Estimates for ideal, clean interfaces

{"formula": "dirhodium phosphide (100)/cadmium oxide (100)", "xc": "estimated r2SCAN+rVV10", "remark": "this method failed a lab check: work of separation", "work of separation W_sep [J/m2]": 1.9}
{"formula": "molybdenum(100)/chrome carbide (100)", "xc": "estimated r2SCAN+rVV10", "work of separation W_sep [J/m2]": 4.9}
{"formula": "R-3m PtTe(0001) on I41/a ZrGeO4(001)", "xc": "estimated r2SCAN+rVV10", "remark": "this method failed a lab check: work of separation", "work of separation W_sep [J/m2]": 0.4}
{"formula": "I41md TaP(001) on I4/mcm W5Si3(110)", "xc": "estimated r2SCAN+rVV10", "work of separation W_sep [J/m2]": 5.3}
{"formula": "platinum(001) on a Ti-terminated titanium silicon carbide (0001) (312 MAX structure) substrate", "xc": "estimated r2SCAN+rVV10", "remark": "this method has passed no lab check, and failed one on pairs that react", "work of separation W_sep [J/m2]": 6.8}
{"formula": "R-3m KYS2(10-14) on P4mm PbTiO3(100)", "xc": "estimated r2SCAN+rVV10", "work of separation W_sep [J/m2]": 1.7}
{"formula": "YAg(100)/silica(001) (P4_12_12)", "xc": "estimated r2SCAN+rVV10", "remark": "this method failed a lab check: work of separation", "work of separation W_sep [J/m2]": 3.4}
{"formula": "barium hydride chloride (001)/potassium tetrafluoroaluminate (001)", "xc": "estimated r2SCAN+rVV10", "work of separation W_sep [J/m2]": 0.1}
{"formula": "SrHg(110)/calcium fluoride (110)", "xc": "estimated r2SCAN+rVV10", "remark": "this method failed a lab check: work of separation", "work of separation W_sep [J/m2]": 1.1}
{"formula": "nickel(II) sulfide (10-11)/NbIr3(110)", "xc": "estimated r2SCAN+rVV10", "work of separation W_sep [J/m2]": 3}
{"formula": "gold(001) on a Sn-terminated strontium stannate (010) (orthorhombic perovskite structure) substrate", "xc": "estimated r2SCAN+rVV10", "remark": "this method failed a lab check: a work of adhesion's change between two substrates", "work of separation W_sep [J/m2]": 1.2}
{"formula": "Pm-3n W(110) on P6/mmm ScB2(10-11)", "xc": "estimated r2SCAN+rVV10", "work of separation W_sep [J/m2]": 4.2}
{"formula": "yttrium dihydride (111)/lutetium niobate (110)", "xc": "estimated r2SCAN+rVV10", "remark": "this method failed a lab check: work of separation", "work of separation W_sep [J/m2]": 1}
{"formula": "lithium(110)/cobalt monoboride (001)", "xc": "estimated r2SCAN+rVV10", "work of separation W_sep [J/m2]": 2.6}
{"formula": "gold(001) on a niobium monoxide (110) (niobium monoxide structure) substrate", "xc": "estimated r2SCAN+rVV10", "remark": "this method has passed no lab check, and failed one on pairs that react", "work of separation W_sep [J/m2]": 2.6}
{"formula": "Pm-3m SrMg(111) on Fm-3m Ag(111)", "xc": "estimated r2SCAN+rVV10", "work of separation W_sep [J/m2]": 1.7}
{"formula": "Pt2Ge3(100)/PrMg2(110)", "xc": "estimated r2SCAN+rVV10", "work of separation W_sep [J/m2]": 3}
{"formula": "Fm-3m PbS(110) on F-43m AlP(100)", "xc": "estimated r2SCAN+rVV10", "work of separation W_sep [J/m2]": 1}